These calculated values have been blurred a little, so none is exact

approximate HSE06 gives an extra O atom between lattice sites paired with the C-on-Al substitution at nearest-neighbour distance in α-Al2O3 (R-3c) an energy of the +2/+1 transition below the conduction band bottom of 5.99 eV.
approximate HSE06 gives the Y_Hf-Zr_Hf pair in HfO2 (Pca21) a charge transition level (0/-1) below the conduction band minimum of 5.39 eV.
approximate HSE06 gives the nearest-neighbour pair of one W atom in place of a host Hf atom and substitutional Sc on the Hf site in HfZrO4 (Pc) (an ordered alloy) (remark: some electrons of Sc_Hf–W_Hf(-4) may be the host's own) a CBM-referenced depth of ε(-2/-4) of 0.1 eV.